Surrogate-model predictions

HfO2 [Pca21], Be atom occupying a Hf site next to Ti on the Hf site by estimated HSE06 (remark: shallow levels aren't counted) -> location of ε(+1/0) above the valence band edge 0.85 eV
α-quartz SiO2 [P3221], nearest-neighbor pair of a K_i interstitial and a Sc atom occupying a Si site by surrogate HSE06 (remark: shallow levels aren't counted) -> position of the 0/-2 level above the VBM 7.3 eV
wurtzite GaN, As_Ga-Hf_Ga complex by ML-predicted HSE06 (remark: shallow levels aren't counted) -> +3/+1 charge-state transition energy above the VBM 1.88 eV
bulk hexagonal BN, nearest-neighbor pair of P at a N site and Mg in place of one B atom by ML-estimated HSE06 (remark: shallow levels aren't counted) -> transition level above valence band (+4/+3) 0.15 eV
corundum (Al2O3), C_i interstitial next to a F_i interstitial by ML-HSE06 (remark: shallow levels aren't counted) -> ε(+3/+1) − E_V 2.52 eV
hafnon, HfSiO4, Ga on the Hf site next to Sn replacing a Si atom by estimated HSE06 (remark: shallow levels aren't counted) -> 0/-1 charge-state transition energy above the VBM 0.82 eV
germanium, nearest-neighbor pair of S replacing a Ge atom and P substituting for Ge by ML-HSE06 (remark: shallow levels aren't counted) -> energy of the +1/-1 transition above the valence band top 0.74 eV
rutile GeO2, complex of substitutional As on the O sublattice and Na replacing a Ge atom by ML-estimated HSE06 (remark: shallow levels aren't counted) -> thermodynamic charge transition level (+1/0) from the valence band 2.12 eV
bixbyite Y2O3, W in place of one Y atom paired with interstitial H by ML-HSE06 (remark: shallow levels aren't counted) -> transition level above valence band (+3/+2) 2.4 eV
CuAu-type InGaAs2, Fe_Ga substitutional defect in the first coordination shell of Sn substituting for In, an ordered alloy by ML-predicted HSE06 (remark: shallow levels aren't counted) -> +1/0 level, VBM-referenced 0.11 eV
zinc-blende GaP, interstitial Fe and F at a site normally held by P side by side by estimated HSE06 (remark: shallow levels aren't counted) -> position of the +2/+1 level above the VBM 0.8 eV
diamond, first-neighbour pair formed by a single As atom replacing C and interstitial Mn by ML-predicted HSE06 (remark: shallow levels aren't counted) -> energy of the +1/0 transition above the valence band top 3.54 eV
zinc-blende ZnS, nearest-neighbour configuration of F at an interstitial site and a single Hf atom replacing Zn by ML-HSE06 (remark: shallow levels aren't counted) -> location of ε(+1/0) above the valence band edge 2.88 eV
Hf0.5Zr0.5O2 in hafnia's polar orthorhombic form, with Hf and Zr in alternate (001) planes, Sr occupying one Hf site directly beside a single Li interstitial by estimated HSE06 (remark: shallow levels aren't counted) -> thermodynamic charge transition level (+2/+1) from the valence band 0.55 eV
bulk 2H-WSe2, nearest-neighbor pair of interstitial fluorine and silicon on the tungsten site by ML-predicted HSE06 (remark: shallow levels aren't counted) -> transition level above valence band (-2/-3) 1.2 eV
ZrSiO4 [I41/amd], Cl on O's site next to Te on O's site by estimated HSE06 (remark: shallow levels aren't counted) -> transition level for +1/-1 relative to the VBM 5.49 eV
zinc-blende GaAs, first-neighbour pair formed by the Cu_i defect and a single Se atom replacing As by ML-HSE06 (remark: shallow levels aren't counted) -> +2/0 charge-state transition energy above the VBM 0.91 eV
4H-SiC, antimony at a carbon site next to interstitial oxygen by surrogate HSE06 (remark: shallow levels aren't counted) -> transition level above valence band (+1/-1) 1.93 eV
β-Ga2O3, Fe on Ga's site next to Ti on Ga's site by ML-predicted HSE06 (remark: shallow levels aren't counted) -> thermodynamic charge transition level (+1/0) from the valence band 3.28 eV
rutile (TiO2), extra C atom between lattice sites with the Al_Ti substitutional defect as its nearest neighbour by ML-HSE06 (remark: shallow levels aren't counted) -> transition level for +3/+1 relative to the VBM 2.29 eV
hexagonal La2O3, complex of aluminum on the lanthanum site and carbon in place of one lanthanum atom by ML-predicted HSE06 (remark: shallow levels aren't counted) -> energy of the -1/-3 transition above the valence band top 4.06 eV
wurtzite ZnO, Ga on O's site next to Si on Zn's site by ML-predicted HSE06 (remark: shallow levels aren't counted) -> +3/+1 charge-state transition energy above the VBM 0.61 eV
cubic ZnTe, one Y atom in place of a host Zn atom immediately neighbouring Zn substituting for Te by ML-HSE06 (remark: shallow levels aren't counted) -> ε(+2/0) above the valence band maximum 1.61 eV
sinoite (Si2N2O), nearest-neighbor pair of a sodium interstitial and tellurium substituting for nitrogen by estimated HSE06 (remark: shallow levels aren't counted) -> 0/-2 level, VBM-referenced 6.11 eV
molybdenite (MoS2) [P63/mmc], Li on Mo's site next to W on Mo's site by ML-estimated HSE06 (remark: shallow levels aren't counted) -> thermodynamic charge transition level (-2/-3) from the valence band 1.05 eV
monoclinic ZrO2 [P21/c], Cu_i-Li_i pair by estimated HSE06 (remark: shallow levels aren't counted) -> +3/+2 level relative to the VBM 2.11 eV
zinc-blende InP, Mo_In-H_i complex by ML-predicted HSE06 (remark: shallow levels aren't counted) -> +1/0 level relative to the VBM 0.89 eV
zinc-blende AlAs, complex of an extra H atom between lattice sites and a vacancy on the Al sublattice at nearest-neighbour separation by ML-predicted HSE06 (remark: shallow levels aren't counted) -> -1/-2 level relative to the VBM 1.31 eV
zinc-blende ZnSe [F-43m], nearest-neighbor pair of an extra, interstitial Se atom and substitutional W on the Zn sublattice by estimated HSE06 (remark: shallow levels aren't counted) -> thermodynamic charge transition level (+2/+1) from the valence band 1.08 eV
wurtzite AlN, In_Al-W_Al complex by ML-estimated HSE06 (remark: shallow levels aren't counted) -> -1/-2 thermodynamic level (from VBM) 5.38 eV
zinc-blende SiGe, Au_Ge-Cr_i pair, an ordered alloy by estimated HSE06 (remark: shallow levels aren't counted) -> (0/-1) level measured from the valence band maximum 0.8 eV
cubic In2O3, nearest-neighbor pair of an oxygen vacancy and molybdenum substituting for indium by estimated HSE06 (remark: shallow levels aren't counted) -> ε(+4/+3) referenced to the valence band edge 1.62 eV